## CaMg4Ir (100) surface in Pmma, No. 51
ML-r²SCAN+rVV10 results
specific surface energy: 0.91 J m⁻²

## AlP3O6N2 in C2, No. 5
ML-r²SCAN+U results
remark: without LO-TO splitting
highest optical phonon frequency at Γ: 1294 cm^-1